BaCa5Se6 (space group C2/m) (evaluated at temperature T = 300 K) was studied in ML-r2SCAN+rVV10, where its κph equals 5.3 W/(m·K).